{"compound": "KLuHf₄TiN₇", "space_group": "P6̄", "method": "ML-r²SCAN", "compression modulus [GPa]": 186}